# Neural-network predictions for materials that may not exist

[ML-HSE06 hybrid DFT] YAgO2 (space group R-3m): predicted Eg^SOC = 3.78 eV